* GaAs₀.₃₇₅P₀.₆₂₅/Si heterojunction on a (001) GaAs substrate: ML-HSE06 + SOC (remark: this method failed a lab check) hole barrier from the first layer into the second 0.0 eV
* In₀.₃₁₂₅Al₀.₆₈₇₅As₀.₁₂₅Sb₀.₈₇₅/In₀.₃₁₂₅Al₀.₆₈₇₅As₀.₃₁₂₅Sb₀.₆₈₇₅ heterojunction on a (110) InAs substrate: ML-HSE06 + SOC (remark: this method failed a lab check) hole barrier from the first layer into the second 0.2 eV
* In₀.₁₈₇₅Al₀.₈₁₂₅As₀.₆₈₇₅Sb₀.₃₁₂₅/In₀.₂₅Al₀.₇₅As heterojunction on a (001) GaSb substrate: ML-HSE06 + SOC (remark: this method failed a lab check) hole barrier from the first layer into the second 0.2 eV
* Al₀.₈₇₅Ga₀.₁₂₅N/In₀.₂₅Al₀.₇₅N heterojunction on a (0001) Al₀.₁₈₇₅Ga₀.₈₁₂₅N substrate: ML-HSE06 + SOC (remark: this method failed a lab check) hole barrier from the first layer into the second -0.4 eV
* Zn₀.₂₅Cd₀.₅Mg₀.₂₅Se/In₀.₃₇₅Al₀.₆₂₅As₀.₃₁₂₅Sb₀.₆₈₇₅ heterojunction on a (001) GaSb substrate: ML-HSE06 + SOC (remark: this method failed a lab check) hole barrier from the first layer into the second -1.3 eV
* Si₀.₀₉₃₇₅Ge₀.₉₀₆₂₅/AlAs₀.₈₇₅P₀.₁₂₅ heterojunction on a (110) Si₀.₇₈₁₂₅Ge₀.₂₁₈₇₅ substrate: ML-HSE06 + SOC (remark: this method failed a lab check) hole barrier from the first layer into the second 1.3 eV
* In₀.₆₂₅Ga₀.₃₇₅P/Cd₀.₁₂₅Mg₀.₈₇₅S heterojunction on a (001) Si substrate: ML-HSE06 + SOC (remark: this method failed a lab check) hole barrier from the first layer into the second 1.9 eV
* In₀.₆₈₇₅Al₀.₃₁₂₅As₀.₁₈₇₅P₀.₈₁₂₅/In₀.₆₂₅Al₀.₃₇₅As₀.₇₅P₀.₂₅ heterojunction on a (001) AlP substrate: ML-HSE06 + SOC (remark: this method failed a lab check) hole barrier from the first layer into the second -0.3 eV
* InAs₀.₈₁₂₅Sb₀.₁₈₇₅/In₀.₅₆₂₅Al₀.₄₃₇₅As heterojunction on a (001) GaSb substrate: ML-HSE06 + SOC (remark: this method failed a lab check) hole barrier from the first layer into the second 0.3 eV
* Al₀.₃₇₅Ga₀.₆₂₅As/GaAs heterojunction on a (110) Ge substrate: ML-HSE06 + SOC (remark: this method failed a lab check) hole barrier from the first layer into the second -0.2 eV
* GaP₀.₉₃₇₅Sb₀.₀₆₂₅/GaAs heterojunction on a (110) GaP₀.₈₇₅Sb₀.₁₂₅ substrate: ML-HSE06 + SOC (remark: this method failed a lab check) hole barrier from the first layer into the second -0.4 eV
* Hg₀.₅Zn₀.₃₇₅Mg₀.₁₂₅S/ZnSe heterojunction on a (001) Hg₀.₃₁₂₅Mg₀.₆₈₇₅S substrate: ML-HSE06 + SOC (remark: this method failed a lab check) hole barrier from the first layer into the second -0.4 eV
* In0.375Ga0.625As0.125Sb0.875/Al0.0625Ga0.9375As0.4375Sb0.5625 on InP(001): ML-HSE06 + SOC (remark: this method failed a lab check) hole barrier from the first layer into the second 0.5 eV
* Si₀.₅₉₃₇₅Ge₀.₄₀₆₂₅/Al₀.₁₈₇₅Ga₀.₈₁₂₅As₀.₇₅Sb₀.₂₅ heterojunction on a (110) GaAs substrate: ML-HSE06 + SOC (remark: this method failed a lab check) hole barrier from the first layer into the second -0.1 eV
* MgS₀.₃₁₂₅Se₀.₆₈₇₅/MgS₀.₁₈₇₅Se₀.₈₁₂₅ heterojunction on a (001) ZnSe₀.₂₅Te₀.₇₅ substrate: ML-HSE06 + SOC (remark: this method failed a lab check) hole barrier from the first layer into the second 0.0 eV
* MgSe/Hg₀.₃₇₅Zn₀.₆₂₅Se heterojunction on a (001) GaSb substrate: ML-HSE06 + SOC (remark: this method failed a lab check) hole barrier from the first layer into the second -1.1 eV
* In0.1875Ga0.8125Sb/AlP0.4375Sb0.5625 on InP(001): ML-HSE06 + SOC (remark: this method failed a lab check) hole barrier from the first layer into the second 1.0 eV
* GaAs₀.₈₇₅Sb₀.₁₂₅/In₀.₁₂₅Ga₀.₈₇₅As heterojunction on a (001) Al₀.₆₂₅Ga₀.₃₇₅As substrate: ML-HSE06 + SOC (remark: this method failed a lab check) hole barrier from the first layer into the second 0.2 eV
* In₀.₅₆₂₅Al₀.₄₃₇₅As/In₀.₆₂₅Al₀.₃₇₅As₀.₈₁₂₅Sb₀.₁₈₇₅ heterojunction on a (001) InP substrate: ML-HSE06 + SOC (remark: this method failed a lab check) hole barrier from the first layer into the second -0.4 eV
* In₀.₇₅Al₀.₁₈₇₅Ga₀.₀₆₂₅As/AlAs₀.₅₆₂₅Sb₀.₄₃₇₅ heterojunction on a (001) In₀.₈₇₅Al₀.₁₂₅As substrate: ML-HSE06 + SOC (remark: this method failed a lab check) hole barrier from the first layer into the second -0.1 eV
* InP0.6875Sb0.3125/In0.5625Al0.4375As0.75Sb0.25 on GaSb(001): ML-HSE06 + SOC (remark: this method failed a lab check) hole barrier from the first layer into the second 0.1 eV
* In₀.₃₇₅Ga₀.₆₂₅As/Al₀.₀₆₂₅Ga₀.₉₃₇₅As₀.₄₃₇₅Sb₀.₅₆₂₅ heterojunction on a (001) InP substrate: ML-HSE06 + SOC (remark: this method failed a lab check) hole barrier from the first layer into the second -0.4 eV
* MgSe/GaP₀.₆₈₇₅Sb₀.₃₁₂₅ heterojunction on a (110) AlAs₀.₈₁₂₅Sb₀.₁₈₇₅ substrate: ML-HSE06 + SOC (remark: this method failed a lab check) hole barrier from the first layer into the second -2.0 eV
* In₀.₁₈₇₅Al₀.₈₁₂₅P/Al₀.₀₆₂₅Ga₀.₉₃₇₅As₀.₅₆₂₅P₀.₄₃₇₅ heterojunction on a (001) GaAs substrate: ML-HSE06 + SOC (remark: this method failed a lab check) hole barrier from the first layer into the second -0.7 eV
* Al0.3125Ga0.6875As/Al0.1875Ga0.8125As0.625P0.375 on GaAs(001): ML-HSE06 + SOC (remark: this method failed a lab check) hole barrier from the first layer into the second 0.0 eV
* Si₀.₃₇₅Ge₀.₆₂₅/Si₀.₀₆₂₅Ge₀.₉₃₇₅ heterojunction on a (001) Si substrate: ML-HSE06 + SOC (remark: this method failed a lab check) hole barrier from the first layer into the second -0.3 eV
* Al₀.₉₃₇₅Ga₀.₀₆₂₅Sb/In₀.₀₆₂₅Ga₀.₉₃₇₅N heterojunction on a (0001) GaN substrate: ML-HSE06 + SOC (remark: this method failed a lab check) hole barrier from the first layer into the second 1.6 eV
* InAs₀.₉₃₇₅Sb₀.₀₆₂₅/In₀.₃₇₅Al₀.₆₂₅Sb heterojunction on a (110) GaAs substrate: ML-HSE06 + SOC (remark: this method failed a lab check) hole barrier from the first layer into the second -0.5 eV
* Al₀.₃₁₂₅Ga₀.₆₈₇₅N/In₀.₀₆₂₅Al₀.₉₃₇₅N heterojunction on a (101̄0) GaN substrate: ML-HSE06 + SOC (remark: this method failed a lab check) hole barrier from the first layer into the second 0.4 eV
* In₀.₇₅Ga₀.₂₅As/Al₀.₅Ga₀.₅P₀.₂₅Sb₀.₇₅ heterojunction on a (001) GaSb substrate: ML-HSE06 + SOC (remark: this method failed a lab check) hole barrier from the first layer into the second -0.2 eV
* MgS₀.₄₃₇₅Te₀.₅₆₂₅/Hg₀.₀₆₂₅Zn₀.₉₃₇₅Te heterojunction on a (110) AlAs₀.₁₂₅Sb₀.₈₇₅ substrate: ML-HSE06 + SOC (remark: this method failed a lab check) hole barrier from the first layer into the second -1.0 eV
* In0.4375Ga0.5625As/In0.3125Al0.6875Sb on In0.5Al0.5As(001): ML-HSE06 + SOC (remark: this method failed a lab check) hole barrier from the first layer into the second -0.7 eV